crystal & symmetry & functional & result \\
\hline
RbMgH3 & P63/mmc & ML-r²SCAN shifted to the HSE06 gap & Δn at 589 nm 0.0110 \\
Nd4AlCo2BiO12 & R-3 & ML-r²SCAN+U and HSE06 & electronic polarizability α$_{e}$ 32.9 Å³ per formula unit \\
Ca$_{2}$Ni$_{2}$Te$_{2}$IrO$_{12}$ & P1, no. 1 & ML-HSE & estimated lowest direct bandgap 1.82 eV \\
C4H12CuS10O2 & P21/c & ML-r²SCAN+rVV10 & elastic modulus 16.6 GPa \\